Rough figures, taken from calculations and perturbed at random

## HfO2 in Pca21, V_O vacancy beside an Y_Hf substitution
approximate HSE06 results
-1/-3 ionization level above the VBM: 5.27 eV

## α-quartz SiO2, interstitial F next to interstitial H
approximate HSE06 results
transition level above valence band (+1/0): 0.37 eV

## wurtzite AlN, B_Al-B_Al complex
approximate HSE06 results
remark: some electrons of B_Al–B_Al(-2) may be the host's own
transition level above valence band (0/-2): 4.85 eV

## zinc-blende BN, Be on B's site next to a vacancy of N
approximate HSE06 results
remark: Be_B–v_N(-2) has rearranged away from the named sites
transition level above valence band (-1/-2): 5.48 eV

## α-Al2O3 in R-3c, Mg in place of one Al atom next to a vacant Al site
approximate HSE06 results
remark: Mg_Al–v_Al can rearrange into a lower defect
position of the -2/-3 level above the VBM: 2.16 eV